Estimates for ideal, clean interfaces

{"compound": "orthorhombic PtSi (100) grown on tetragonal CdGeAs2 (100)", "method": "ML-r2SCAN+rVV10", "remark": "this method failed a lab check: work of separation", "work of separation per unit area [J/m²]": 1.85}
{"compound": "F-43m AlSb(100) on Pa-3 ZnSe2(100)", "method": "ML-r2SCAN+rVV10", "work of separation per unit area [J/m²]": 1.48}
{"compound": "monoclinic MoO2 (010) grown on oP10-CrB4 (001)", "method": "ML-r2SCAN+rVV10", "work of separation per unit area [J/m²]": 2.84}
{"compound": "Pnma Cr3C(010) on I4/mcm Zr2Ni(110)", "method": "ML-r2SCAN+rVV10", "work of separation per unit area [J/m²]": 5.09}